# Properties predicted by machine learning for known or invented materials (not calculations)

| formula | space group | functional | B0 [GPa] |
|---|---|---|---|
| ZnPd4Sc2Ca | R-3m | ML-DFT-r2SCAN | 94 |